CoRhAsO6 (P-31c) / ML-r²SCAN+U / vibrational free energy at 50 K: 75.6 meV/atom
ZnSnSb2 (I-42d) / ML-r²SCAN shifted to the HSE06 gap / estimated onset energy in excess of the band gap E_g: 0.101 eV
Cu7Ga (Fm-3m) / ML-r2SCAN meta-GGA / θ_D: 355 K
Hf13V7GeB14 (Amm2) / ML-r2SCAN meta-GGA / mean sound speed: 4.19 km/s
Sb4SiAs6 (Cc) / ML-r²SCAN+rVV10 / cohesive energy per atom: 3.09 eV atom⁻¹
PbV3O9 (Cc) / ML-r²SCAN+U and HSE06 / α_e: 27.1 Å³ per formula unit
Sm7InMo6O30 (R-3) / ML-r²SCAN+U (remark: 4f levels left out) / estimated minimum direct energy gap: 3.27 eV
Sr(AsF6)(BF4) (Pnma) / ML-r2SCAN meta-GGA / E_b (electron polaron): 273 meV
Ba8Rh2Au3 (C2/m) / ML-r2SCAN meta-GGA / cohesive energy per atom: 3.34 eV atom⁻¹
BaLa2Mn6Zn6 (I4/mmm) / ML-r2SCAN meta-GGA / C12: 27 GPa
RaTaAsO6 (P312) / ML-r2SCAN meta-GGA / highest lattice vibrational frequency: 754 cm⁻¹
NaPt29C7 (P4/mmm) / ML-r2SCAN meta-GGA / C13: 194 GPa
Fm-3m CaF2(110) on P63/mmc MoTe2(0001) / ML-r²SCAN+rVV10 / closest atomic contact across the interface: 3.27 angstrom
Rb2LiCrH6 (P-3m1) / ML-r2SCAN meta-GGA / effective mass of electrons in the (001) plane: 1.64 m_e
C13H10Cl2N2O (C2/c) / ML-r²SCAN+rVV10 / modulus of hydrostatic compression: 11 GPa
Na2TiS3 (P-1) / ML-r²SCAN, of the electrons alone, at long wavelengths / refractive index n: 2.29